# A fitted model's guesses (not simulated directly)

* InxGa1−xAs (x = 0.8125)/In0.5625Al0.4375As0.5625P0.4375 heterojunction, pseudomorphic on InAs(001): ML-HSE06 + spin-orbit coupling (remark: this method failed a lab check) valence band discontinuity ΔE_v (positive if higher in In0.8125Ga0.1875As) 0.21 eV
* In0.625Al0.375As0.6875P0.3125/Zn0.1875Cd0.1875Mg0.625S0.3125Se0.6875 heterojunction, pseudomorphic on Zn0.625Cd0.375Se(001): ML-HSE06 + spin-orbit coupling (remark: this method failed a lab check) valence band discontinuity ΔE_v (positive if higher in In0.625Al0.375As0.6875P0.3125) 1.32 eV